Estimates, from a fitted model

At ambient conditions the ML-estimated modulus of compression of Cu5 Pb1 Si1 is 110 GPa.